ML estimates for real and hypothetical materials (not simulated directly).

Q: What does ML-r2SCAN+rVV10 give for Si₀.₃₀₅C₀.₆₉₅:H glass (5 at.% H, 2.462 g/cc) (remark: a learned potential made the glass)?
A: The formation energy is 0.5 eV/atom.